Rough figures, taken from calculations and perturbed at random

{"compound": "cuprite Cu2O", "space_group": "#224", "system": "La hopping between interstitial positions, triply positive", "method": "approximate HSE06", "remark": "The lowest form's or the saddle's largest moves, in the smaller cell and then in HSE06, add up to over 0.8 Å, so HSE06's value is less sure", "migration barrier for 3D percolation [eV]": 0.59}
{"compound": "C54 TiSi2", "space_group": "#70", "system": "vacancy-mediated Ta diffusion on the Ti sublattice", "method": "approximate r²SCAN", "migration barrier for 3D percolation [eV]": 5.17}